# Output of a DFT surrogate for materials that may not exist

Calculations on Ba2AgZn2Al (Ibam, orthorhombic) with ML-DFT-r2SCAN yield a spectral width of the hyperbolic regime of 0.000 eV.
Calculations on Sr4RhCuAu2 (P-6m2, hexagonal) with ML-r2SCAN+rVV10 yield a spectral width of the hyperbolic regime of 0.000 eV.
With ML-DFT-r2SCAN, we obtain for PdCu3Zn4 (P4/mmm, tetragonal) a spectral width of the hyperbolic regime of 0.000 eV.
Calculations on Zn3Pt4Al (P4/mmm, tetragonal) with ML-DFT-r2SCAN yield a spectral width of the hyperbolic regime of 0.000 eV.
Calculations on EuCu2Ge2 (I4/mmm) with ML-DFT-r2SCAN yield a spectral width of the hyperbolic regime of 0.000 eV.
Calculations on Rh2Au8Bi (C2/m) with ML-DFT-r2SCAN yield a spectral width of the hyperbolic regime of 0.000 eV.
Calculations on Y2SnSi2 (C2/m, monoclinic) with ML-DFT-r2SCAN yield a spectral width of the hyperbolic regime of 0.000 eV.
Calculations on Pd5Pt4Ga4 (I4/m, tetragonal) with ML-DFT-r2SCAN yield a spectral width of the hyperbolic regime of 0.000 eV.
Calculations on Au5Ge2As3 (Pnma, orthorhombic) with ML-r2SCAN+rVV10 yield a spectral width of the hyperbolic regime of 0.000 eV.
With ML-DFT-r2SCAN, we obtain for Ti3Au8Bi (R3m, rhombohedral) a spectral width of the hyperbolic regime of 0.000 eV.
With ML-DFT-r2SCAN, we obtain for Y3Al8Cr3In2 (I4/m, tetragonal) a spectral width of the hyperbolic regime of 0.000 eV.
Calculations on UZrMo4 (R3m, rhombohedral) with ML-DFT-r2SCAN yield a spectral width of the hyperbolic regime of 0.000 eV.